# Approximate values from a learned model for possibly hypothetical materials (not simulated directly)

ML-r2SCAN gives the point defect V_Se⁰ in Bi2 Ir2 Se7 (space group Fd-3m) (under selenium-rich conditions) a formation energy E_f of 1.28 eV.

ML-r2SCAN gives the point defect V_Ta⁰ in PbTa2O6 (lead metatantalate) (space group R-3m) (under tantalum-rich conditions) a formation energy E_f of 15.01 eV.

ML-r2SCAN predicts that the point defect V_P⁰ in NiP3 (nickel triphosphide) (space group Im-3) (under phosphorus-rich conditions) has a formation energy E_f of 1.53 eV.

ML-r2SCAN gives the point defect V_S⁰ in Al1 Ba3 Na1 S4 Sr1 (space group I-4) (under sulfur-rich conditions) a formation energy E_f of 5.02 eV.

ML-r2SCAN gives a neutral Rh vacancy in RhAsTe (space group P213) (Rh-rich) a formation energy E_f of 3.78 eV.

ML-r²SCAN+rVV10 gives the point defect V_Te⁰ in Cs1 Hf4 Te8 (space group R-3m) (under tellurium-rich conditions) a formation energy E_f of 3.22 eV.

ML-r2SCAN predicts that the point defect V_Ru⁰ in B8 Ba1 Ir3 La6 Ru7 Si4 (space group Pmmm) (under ruthenium-rich conditions) has a formation energy E_f of 2.20 eV.

ML-r²SCAN+rVV10 predicts that a neutral Se vacancy in BiTa3Se6 (space group P6322) (Se-rich) has a formation energy E_f of 3.37 eV.

ML-r2SCAN predicts that the point defect V_Pd⁰ in B8 Pd15 Sn1 (space group Cm) (under palladium-rich conditions) has a formation energy E_f of 1.38 eV.

ML-r2SCAN gives the point defect v_Lu⁰ in LuVO4 (lutetium orthovanadate) (space group I4_1/amd) (under lutetium-rich conditions) a formation energy E_f of 15.70 eV.

ML-r2SCAN predicts that the point defect V_Se⁰ in Cu1 Ga1 Se4 Sn1 (space group I-4) (under selenium-rich conditions) has a formation energy E_f of 1.82 eV.

ML-r2SCAN gives the point defect v_O⁰ in Sr2V2O7 (strontium pyrovanadate) (space group P-1) (under oxygen-rich conditions) a formation energy E_f of 4.51 eV.

ML-r2SCAN gives the point defect V_O⁰ in Co1 O6 Sr2 Ta1 (space group Cm) (under oxygen-rich conditions) a formation energy E_f of 2.98 eV.

ML-r2SCAN gives the point defect V_O⁰ in Ag1 O1 Rb1 (space group I4/mmm) (under oxygen-rich conditions) a formation energy E_f of 2.98 eV.

ML-r²SCAN+rVV10 predicts that a neutral Mn vacancy in Mn14Fe2GeTe8As7 (space group P-4) (Mn-rich) has a formation energy E_f of 1.08 eV.

ML-r2SCAN gives the point defect V_Y⁰ in Al2 O7 Sr1 Y2 (space group R-3c) (under yttrium-rich conditions) a formation energy E_f of 13.77 eV.